# Surrogate-model predictions for possibly hypothetical materials (not simulated directly)

At the ML-r2SCAN level, Pt3Ga25ScBa2O29 (Cmc21) (remark: without LO-TO splitting) shows a highest Γ-point phonon frequency of 777 cm-1.
At the ML-r2SCAN+rVV10 level, HfMn2Se4 (P1) (remark: without LO-TO splitting) shows a highest Γ-point phonon frequency of 245 cm-1.